Rough figures, taken from calculations and perturbed at random.

Modelling the vacancy-Mg pair (V_Sc–Mg_Sc) in cubic Sc2O3 (Ia-3, #206) (remark: the host may rearrange around v_Sc(+1)) with approximate r2SCAN, one finds that the binding energy (positive if they attract) (Mg_Sc(-1) + v_Sc(+1) → Mg_Sc–v_Sc(0)) is 0.5 eV.
Based on approximate HSE06, the energy relative to the main interface site (in place of In, in the first atomic layer of InP) for Be replacing Ga or In at the interface of In0.5Ga0.5As grown on InP(001) (1.43×10¹⁴ cm⁻²) is estimated at 0.13 eV.
Method: approximate HSE06; property: binding energy (positive if they attract) (Fermi level at the conduction band's bottom); structure: the H-B pair (H_i–B_C) in cubic diamond (C); value: about -1.01 eV.
When Cl on O's site next to Cl on O's site in α-Al2O3 (R-3c) is treated with approximate HSE06, the binding energy (positive if they attract) (Cl_O(+1) + Cl_O(+1) → Cl_O–Cl_O(+2)) is about -0.04 eV.
